Rough figures, taken from calculations and perturbed at random.

For a system consisting of a complex of substitutional P on the N site and substitutional Al on the Ga site in GaN (gallium nitride), the approximate HSE06 binding energy of the complex (neutral defects, energy released on pairing) is about -0.07 eV.
We report the approximate r2SCAN+rVV10 with HSE06 band edges conduction band offset Ec(BiOCl) − Ec(HfSe₂) for 1L-BiOCl/1L-HfSe₂ as 0.18 eV.
Approximate HSE06 binding energy of the complex (EF at the CBM, energy released on pairing) for Ga on Al's site next to a vacancy of O in α-Al2O3 (R-3c) (remark: some electrons of Ga_Al(-2) may be the host's own): 1.19 eV.
Q: What is the approximate r2SCAN+rVV10 with HSE06 band edges valence band offset Ev(BeS) − Ev(Pb₃O₄) for F-43m BeS(110) on Pbam Pb3O4(100)? A: 0.38 eV.
Within the approximate r2SCAN approximation, the energy of the highest-lying transition state in which the impurity atom moves for Ni-vacancy-assisted migration of Ni-site Pd in Ni (nickel) takes the value 1.0 eV.
In the case of vanadium migration by the vacancy mechanism in Ni (Fm-3m, fcc, on Ni's site, paired with a vacancy of Ni), the E_f^vac from approximate r2SCAN is about 1.5 eV.
Within approximate r2SCAN with HSE06 band edges, the barrier height ΦBp for Fe on CdTe(001) (remark: this method failed a lab check: a barrier's change between two contacts on one III–V crystal; this method failed a lab check: a barrier's change between two nitrides or other such compounds on Si or Ge) comes to 0.7 eV.
The approximate PBE0 functional places the binding energy of the complex (La_Hf′ + S_O× -> (La_Hf–S_O)′, energy released on pairing) for La on Hf's site next to S on O's site in monoclinic HfO2 (P21/c) (remark: a level of La_Hf–S_O may be missing) at about 0.2 eV.
Estimated energy of the lowest-lying structure found with net charge +3 and pair distance 4.56 Å, referenced to the closest pair for a complex of an O vacancy and substitutional F on the O site in ZnO (zinc oxide) (approximate r2SCAN): -0.25 eV.
The approximate r2SCAN functional places the energy of the lowest-lying structure found with net charge 0 and pair distance 3.43 Å, referenced to the closest pair for a complex of substitutional N on the O site and substitutional Hf on the Al site in corundum (aluminum oxide) at 0.6 eV.
Approximate HSE06 charge-state transition level (0/+1) referenced to the VBM for a complex of substitutional S on the O site and substitutional Nb on the Hf site in monoclinic hafnia (remark: a level of Nb_Hf–S_O may be missing): 3.96 eV.
[approximate r2SCAN+rVV10] The interfacial work of separation for Pnma GdScO3(110) on Pcca BiGaO3(010) is 1.21 J m-2.
If approximate r2SCAN is used for Mg in place of Ge or Si at the interface of Si0.5Ge0.5 on Si(001) (1.69×10¹⁴ per cm²) (remark: the alloy is an ordered stand-in), the resulting energy difference ΔE for Si-site substitution in bulk-like Si, measured from the main interface site is about 0.45 eV.
